P63/mmc NbSe2(0001) on P63mc GaN(0001)B, fit 3 by ML-r2SCAN+rVV10 with HSE06 band edges (remark: this method failed a lab check) => barrier height Φ_Bn 2.19 eV
Fm-3m Ag(111) on I-42m Cu2HgSiTe4(110) by ML-r2SCAN+rVV10 with HSE06 band edges (remark: this method failed a lab check) => barrier height Φ_Bn 0.31 eV
TiAl3 (112)/NaAlF4 (010) stack by ML-r2SCAN+rVV10 with HSE06 band edges (remark: this method failed a lab check) => barrier height Φ_Bn 2.80 eV
Ca (100)/Sc2Si2O7 (110) stack by ML-r2SCAN+rVV10 with HSE06 band edges (remark: this method failed a lab check) => barrier height Φ_Bn 0.81 eV
Pm-3m HfIr3(110) on Pnnm RuP2(101) by ML-r2SCAN+rVV10 with HSE06 band edges (remark: this method failed a lab check) => barrier height Φ_Bn 0.46 eV
Fm-3m Yb(110) on R-3m RbErO2(10-14) by ML-r2SCAN+rVV10 with HSE06 band edges (remark: this method failed a lab check; 4f levels left out) => barrier height Φ_Bn 0.57 eV
Pm-3m Sr3SnO(110) on C2/m ZnV2O6(001) by ML-r2SCAN+rVV10 with HSE06 band edges (remark: this method failed a lab check) => barrier height Φ_Bn 0.53 eV
Fd-3m LaRu2(100) on R-3m BaNiF6(10-10) by ML-r2SCAN+rVV10 with HSE06 band edges (remark: this method failed a lab check) => barrier height Φ_Bn 0.49 eV
P63/mmc V2AlC(0001) on I-42d SiO2(001) by ML-r2SCAN+rVV10 with HSE06 band edges (remark: this method failed a lab check) => barrier height Φ_Bn 2.73 eV
TaMoN (001)/CaZn2P2 (0001) stack by ML-r2SCAN+rVV10 with HSE06 band edges (remark: this method failed a lab check) => barrier height Φ_Bn 0.55 eV
ThNi2 (10-11)/MoO3 (100) stack by ML-r2SCAN+rVV10 with HSE06 band edges (remark: this method failed a lab check) => barrier height Φ_Bn 0.13 eV
PrB6 (111)/ZnGeO3 (0001) stack by ML-r2SCAN+rVV10 with HSE06 band edges (remark: this method failed a lab check; 4f levels left out) => barrier height Φ_Bn 0.58 eV
Fm-3m Pd(111) on C2/m Al2O3(100) by ML-r2SCAN+rVV10 with HSE06 band edges (remark: this method failed a lab check) => barrier height Φ_Bn 3.08 eV
Im-3m V(110) on Cmcm InPO4(112), fit 2 by ML-r2SCAN+rVV10 with HSE06 band edges (remark: this method failed a lab check) => barrier height Φ_Bn 0.72 eV
ZrB2 (0001)/MgSe2 (100) stack, coincidence cell 2 by ML-r2SCAN+rVV10 with HSE06 band edges (remark: this method failed a lab check) => barrier height Φ_Bn 1.38 eV
CuTe (001)/Ho2O2Se (01-11) stack by ML-r2SCAN+rVV10 with HSE06 band edges (remark: this method failed a lab check; 4f levels left out) => barrier height Φ_Bn 2.52 eV
Cu3Al (021)/In4Te3 (010) stack by ML-r2SCAN+rVV10 with HSE06 band edges (remark: this method failed a lab check) => barrier height Φ_Bn 0.25 eV
NbIr (101)/BaNiO3 (10-10) stack by ML-r2SCAN+rVV10 with HSE06 band edges (remark: this method failed a lab check) => barrier height Φ_Bn 0.51 eV
cubic TaN (100)/Cu2CdSnS4 (001) stack by ML-r2SCAN+rVV10 with HSE06 band edges (remark: this method failed a lab check) => barrier height Φ_Bn 0.27 eV
Nb3Pt (110)/Zn2PN3 (100) stack by ML-r2SCAN+rVV10 with HSE06 band edges (remark: this method failed a lab check) => barrier height Φ_Bn 1.89 eV
Cmcm YGe(001) on Pnnm InS(010) by ML-r2SCAN+rVV10 with HSE06 band edges (remark: this method failed a lab check) => barrier height Φ_Bn 0.69 eV
I4/mcm Fe2B(001) on Pnma Sb2Se3(100) by ML-r2SCAN+rVV10 with HSE06 band edges (remark: this method failed a lab check) => barrier height Φ_Bn 0.67 eV
P-6m2 WN(10-10) on P4/nmm ThOS(001) by ML-r2SCAN+rVV10 with HSE06 band edges (remark: this method failed a lab check) => barrier height Φ_Bn 0.07 eV
hexagonal La (0001)/Sr2PdO3 (001) stack, coincidence cell 2 by ML-r2SCAN+rVV10 with HSE06 band edges (remark: this method failed a lab check) => barrier height Φ_Bn 0.41 eV